Task: estimate the ML-r2SCAN result for Sr₄La₂Zn₆In₃Ag₁₂ [#99].
Answer: bulk modulus 58 GPa

Q: What does ML-r2SCAN give for a-HfSiO₄ with a MoPb overlayer, with 7 interfacial O atoms per nm² (remark: a learned potential made the glass)?
A: The unrelaxed work of separation is 1.33 J/m².

Q: What does ML-r2SCAN give for C₁₁H₁₆O₈ [#4]?
A: The mean electron effective mass is 10.8 m_e.

Task: estimate the ML-r2SCAN result for TlZnGaO₄ [#160].
Answer: hole mass 2.45 m_e

Task: estimate the ML-HSE06+SOC result for the interface of Ga₀.₇₅Al₀.₂₅As with Ga₀.₆₈₇₅Al₀.₃₁₂₅As, (001) orientation, at the in-plane lattice constant of GaAs (remark: this method failed a lab check).
Answer: electron barrier from the first layer into the second 0.06 eV

Task: estimate the ML-r2SCAN+rVV10 result for In₂O₃-TiO₂ glass (molar ratio 42.9:57.1) (remark: a learned potential made the glass).
Answer: formation energy -2.49 eV/atom

Q: What does ML-r2SCAN+D3 give for Ga₅₀S₅₀ glass (remark: a learned potential made the glass)?
A: The formation energy is -0.83 eV/atom.

Task: estimate the ML-r2SCAN+U result for EuSmCoMnO5 [P3m1] (remark: without LO-TO splitting).
Answer: highest zone-center phonon frequency 639 cm-1

Task: estimate the ML-r2SCAN result for a-SiO₂ with a Zr₃Tl overlayer (remark: a learned potential made the glass; this method failed a lab check).
Answer: effective work function 3.90 eV

Q: What does ML-r2SCAN give for B₆₇P₁₇Fe₁₀Co₆ glass (remark: a learned potential made the glass; the modulus is about 15% above a fully relaxed glass's)?
A: The Young's modulus is 198 GPa.

Task: estimate the ML-r2SCAN+rVV10 with HSE06 band edges result for the NaF (100) [Fm-3m]/TlAsS₂ (001) [P2₁/c] heterojunction.
Answer: valence offset (film less substrate) -3.37 eV

Task: estimate the ML-r2SCAN+rVV10 with HSE06 band edges result for Fm-3m NaF(100) on I4mm Pb2ZrTiO6(110) [perovskite (100)].
Answer: valence offset (film less substrate) -3.67 eV

Task: estimate the ML-r2SCAN+rVV10 with HSE06 band edges result for Fd-3m Si(100) on R-3m Sb2Te3(0001).
Answer: valence offset (film less substrate) -0.29 eV

Task: estimate the ML-r2SCAN+rVV10 with HSE06 band edges result for 1L HfSe₂ supported on Pt (111) (remark: this method failed a lab check).
Answer: electron barrier 0.49 eV

Task: estimate the ML-r2SCAN result for LaY₃Se₆ [#167].
Answer: mean electron effective mass 1.24 m_e

Task: estimate the ML-r2SCAN+rVV10 result for an IrO₂ (100) [P4₂/mnm]/AlGaN₂ (100) [Pmc2₁] [wurtzite (11-20)] junction (remark: this method failed a lab check).
Answer: work of separation 2.74 J/m²

Task: estimate the ML-r2SCAN with HSE06 band edges result for the N vacancy in MoN₂ [#227] (remark: further charges may be stable).
Answer: transition level above valence band (+1/0) 1.08 eV

Task: estimate the ML-r2SCAN+rVV10 result for W(110) on KMgF3(110) (cubic perovskite structure) (remark: this method failed a lab check).
Answer: work of separation 0.77 J/m²

Q: What does ML-r2SCAN with HSE06's shift give for La₂O₃-HfO₂-BaO glass (molar ratio 28.2:44.9:26.9) (remark: a learned potential made the glass; this method failed a lab check)?
A: The estimated Tauc gap is 5.16 eV.

Q: What does ML-HSE06+SOC give for the interface of Al₀.₁₂₅In₀.₈₇₅As with In₀.₆₂₅Ga₀.₃₇₅As₀.₂₅P₀.₇₅, (001) orientation, at the in-plane lattice constant of InP (remark: this method failed a lab check)?
A: The hole barrier from the first layer into the second is 0.26 eV.

Task: estimate the ML-r2SCAN result for a (010)-oriented surface of ZrAg₆Te₃S₃ [#16].
Answer: ionization energy 5.32 eV

Task: estimate the ML-r2SCAN+U result for Pr₄MnAl₃Ge₄O₂₀ [#85] (remark: without LO-TO splitting).
Answer: highest zone-center phonon frequency 875 cm-1

Task: estimate the ML-HSE06 result for a (21-30)-oriented surface of GaP [#186] (from the bulk band edges).
Answer: ionization energy 5.59 eV

Q: What does ML-r2SCAN give for HfFe4B2 [P42/mnm]?
A: The phonon-limited resistivity at 300 K is 36.2 μΩ cm.

Q: What does ML-r2SCAN give for SiO₂-HfO₂ glass (molar ratio 62:38) (remark: a learned potential made the glass)?
A: The static dielectric constant is 7.31.

Q: What does ML-r2SCAN give for YAl7Zn3S14 [R-3m]?
A: The estimated band gap is 0.00 eV.

Task: estimate the ML-r2SCAN result for Ca₃Pr₃Cu₂Si₆Ir₈Pd₃ [#193].
Answer: formation energy -0.87 eV/atom

Q: What does an ML model of a learned potential give for MgO-La₂O₃-SiO₂-TiO₂ glass (molar ratio 54:22.7:13.5:9.8)?
A: The density is 4.60 g/cm³.

Q: What does ML-HSE06 give for Rb₂SiP₂ [#72]?
A: The estimated band gap is 2.02 eV.

Task: estimate the ML-r2SCAN+rVV10 with HSE06 band edges result for the Ba (110)–TiO2-terminated BaTiO₃ (001) (cubic perovskite type) interface.
Answer: electron barrier -0.24 eV

Q: What does ML-r2SCAN+rVV10 give for PbO-Bi₂O₃-Ga₂O₃ glass (molar ratio 68.4:17.8:13.8) (remark: a learned potential made the glass)?
A: The Young's modulus is 35.1 GPa.

Task: estimate the ML-r2SCAN+rVV10 result for an AgAlSe₂ (101) [I-42d]/AlGaAs₂ (100) [P-4m2] [zincblende (110)] junction (remark: this method failed a lab check).
Answer: work of separation 0.74 J/m²